# Predictions of a model fitted to DFT (not simulated directly)

| compound | space group | case | method | remark | result |
|---|---|---|---|---|---|
| amorphous As7Ga8Se85 | - | - | ML-r2SCAN+D3 | a learned potential made the glass | form. energy -0.05 eV per atom |
| Bi | R-3m, rhombohedral | single tellurium impurity atom | ML-r2SCAN+rVV10 | - | solution energy referenced to the solute's elemental chemical potential -0.10 eV |